Learned estimates of DFT results for materials that may not exist (not simulated directly).

According to ML-r2SCAN+rVV10 with HSE06 band edges, the tetragonal AlGaAs2(100) [zincblende (110)]/SnSe(010) (Cmcm) heterointerface has a conduction band lineup (film measured from the substrate) of 1.0 eV.